Surrogate-model predictions

formula	space group	case	theory	result
wurtzite GaN	-	complex of a C atom occupying a N site and Ti in place of one Ga atom	estimated HSE06	binding energy (attraction positive) for C_N(0) + Ti_Ga(+1) → C_N–Ti_Ga(+1) 0.07 eV
monoclinic ZrO2	-	nearest-neighbour configuration of Ga at a site normally held by Zr and interstitial O	ML-HSE06	binding energy of the complex formed via Ga_Zr(-1) + O_i(0) → Ga_Zr–O_i(-1) 0.44 eV
3C-SiC	F-43m	complex of a single Al atom replacing Si and the Cl-on-C substitution at nearest-neighbour separation	ML-predicted HSE06	binding energy (positive if they attract) (Al_Si(-1) + Cl_C(+2) → Al_Si–Cl_C(+1)) 1.69 eV
cubic C	Fd-3m	complex formed by S at a substitutional site and vanadium at a substitutional site	estimated HSE06 hybrid DFT	pair binding energy (S_{C} (q = +2) + vanadium_{C} (q = 0) -> (S_{C}-vanadium_{C}) (q = +2), positive = bound) 0.9 eV
zinc-blende InP	-	complex of chlorine at a phosphorus site and interstitial cobalt	ML-HSE06	binding energy (positive if they attract) (Cl_P(0) + Co_i(+1) → Cl_P–Co_i(+1)) 0.35 eV
bixbyite In2O3	Ia-3	B on In's site next to interstitial Be	ML-predicted HSE06	binding energy at E_F = the host's own trapped hole's level 0.59 eV
litharge-type SnO	-	C substituting for O paired with Te in place of one O atom	ML-estimated HSE06	complex binding energy with E_F at the conduction band's bottom 0.61 eV
germanium	-	extra, interstitial carbon atom next to a lithium interstitial	estimated HSE06	stabilization energy of the pair in C_i(-1) + Li_i(+1) + e⁻ → C_i–Li_i(-1) 0.96 eV
Hf0.5Zr0.5O2 in hafnia's polar orthorhombic form, with Hf and Zr in alternate (001) planes	-	one Mg atom in place of a host Hf atom directly beside a single K atom replacing Hf	estimated HSE06	fixed-charge binding energy (q = -5) -0.6 eV
SiGe, ordered as zinc blende (the real alloy is random)	-	nitrogen at a germanium site next to substitutional phosphorus on the germanium sublattice	ML-predicted HSE06	neutral binding energy 0.98 eV
In0.5Ga0.5As, with In and Ga in alternate (001) planes (the real alloy is mostly random)	-	Na_In-W_Ga pair	ML-estimated HSE06	binding energy associated with Na_In(-2) + W_Ga(+2) → Na_In–W_Ga(0) 1.05 eV
wurtzite BeO	-	Ag on Be's site next to As on O's site	ML-HSE06	binding energy (positive if they attract) (Ag_Be(0) + As_O(+1) → Ag_Be–As_O(+1)) 2.28 eV
B1 MgO	-	Be substituting for Mg immediately neighbouring F on the O sublattice	estimated HSE06	binding energy when E_F lies at the valence band's top 0.07 eV
cubic BAs	F-43m	Al_B-Cu_i complex	estimated HSE06	complex binding energy for total charge +1 0.21 eV
anatase TiO2	I41/amd	Ag on Ti's site next to Mg on Ti's site	ML-estimated HSE06	energy lowering upon pairing, Ag_Ti(-3) + Mg_Ti(-2) → Ag_Ti–Mg_Ti(-5) -0.5 eV
bulk hexagonal BN	-	V_B defect in the first coordination shell of a single F interstitial	ML-HSE06	charge-conserving binding energy for v_B(-2) + F_i(-1) → v_B–F_i(-3) 0.08 eV